Approximate values from a learned model for possibly hypothetical materials (not first-principles results)

Calculations on crystalline Ti3HfC4 on top of amorphous Al2O3, with 4.5 interfacial O atoms per nm² with ML-r2SCAN (remark: a learned potential made the glass; this method failed a lab check) yield an effective metal work function of 3.69 eV. With ML-r²SCAN+rVV10, we obtain for a Ga(010)/Si-terminated La2SiO5(010) stack (remark: this method failed a lab check) an ideal work of separation of 0.80 J/m2. With ML-r2SCAN, we obtain for Br4FNb in P-1 a formation energy of -1.48 eV atom⁻¹. Calculations on BaAl2O4 in P21/c with ML-r2SCAN yield an estimated band gap of 5.07 eV. Calculations on AgAlCu2Ni3Sc2 in P-3m1 with ML-r2SCAN yield a Drude plasma energy ħΩ_p of 4.33 eV. With ML-r²SCAN+rVV10 with HSE06 band edges, we obtain for monolayer α-In2Se3 (octahedral In down) on Td-MoTe2 (remark: this method failed a lab check) an electron injection barrier of -0.18 eV. With ML-r2SCAN, we obtain for Cu2GaMg2 in P3m1 a bulk modulus of 80 GPa. With ML-r2SCAN, we obtain for the (11-22) surface of Co2Ni7 in P-31m a specific surface energy of 2.40 J/m2. Calculations on Gd5O12Sc3 in R-3 with ML-r2SCAN (remark: without LO-TO splitting) yield a top zone-centre optical mode of 632 cm^-1. Calculations on ErAs/Ge(100) with ML-r²SCAN with HSE06 band edges (remark: this method failed a lab check; 4f levels left out) yield an electron injection barrier of 0.34 eV. With ML-HSE06, we obtain for EuI9ScSn2 in P-1 an estimated band gap of 2.21 eV. With ML-HSE06, we obtain for Cl4NaTl in I4_1/a an estimated band gap of 3.38 eV. With ML-r²SCAN+U+rVV10, we obtain for Cl9Mn2NSr4 in Fm-3m an effective mass of electrons of 1.88 m_e. Calculations on Si0.73Ta0.27O1.58N0.37 glass with ML-r2SCAN (remark: a learned potential made the glass) yield an estimated electronic gap counting tail states of 2.65 eV. With ML-HSE06 with spin–orbit coupling, we obtain for the MgS–Zn0.875Mg0.125S0.125Se0.875 heterointerface, pseudomorphic on InP(001) (remark: this method failed a lab check) a ΔEv (MgS relative to Zn0.875Mg0.125S0.125Se0.875) of -1.41 eV. Calculations on Be2H6Mg in Ibam with ML-r²SCAN+rVV10 yield an estimated band gap of 5.25 eV.